Machine-learning estimates, not calculations

wurtzite ZnO, B on Zn's site next to interstitial H by ML-predicted HSE06 => binding energy (positive if they attract) (Fermi level at the valence band's top) 0.05 eV
monoclinic ZrO2 (P21/c), nearest-neighbour configuration of substitutional Cd on the Zr site and a single Y atom replacing Zr by surrogate HSE06 => binding energy for E_F pinned at the conduction band's bottom -0.26 eV
ZrSiO4 (I41/amd), P_Si-Zn_Si pair by ML-predicted HSE06 => binding energy for all-neutral constituents 5.21 eV
periclase (MgO), Sn in place of one Mg atom beside substitutional Mn on the Mg sublattice by ML-HSE06 => energy lowering upon pairing, Mn_Mg(0) + Sn_Mg(0) → Mn_Mg–Sn_Mg(0) 0.31 eV
monoclinic HfO2, 1NN complex of the F interstitial with an interstitial Ni atom by ML-estimated HSE06 => complex binding energy with E_F at mid-gap 0.59 eV
4H-SiC, Cl on C's site next to S on C's site by estimated HSE06 => pair binding energy (Cl_C(+1) + S_C(+2) → Cl_C–S_C(+3)) -0.5 eV
Si2N2O (Cmc21), first-neighbour pair formed by Li occupying one Si site and Al occupying one Si site by ML-HSE06 => binding energy (positive if they attract) (Al_Si(-1) + Li_Si(-3) → Al_Si–Li_Si(-4)) -1.98 eV
β-Si3N4, Ga_Si-Hf_Si complex by surrogate HSE06 => binding energy (positive if they attract) (Fermi level at mid-gap) -0.03 eV
cubic GaSb, gallium at an antimony site next to tungsten replacing a gallium atom by ML-HSE06 => binding energy (positive if they attract) (Ga_Sb(-2) + W_Ga(+1) → Ga_Sb–W_Ga(-1)) 0.97 eV
cubic BN, complex of a Ca_B substitution and a Cl_N substitution by surrogate HSE06 => binding energy evaluated at the conduction band's bottom 1.25 eV
diamond, complex of an In_C substitution and a V_C vacancy by estimated HSE06 => binding energy of the pair in charge state -3 8.51 eV
zinc-blende GaAs, Sc on Ga's site next to Ta on Ga's site by ML-predicted HSE06 => Fermi-level-dependent binding energy at the conduction band's bottom 0.1 eV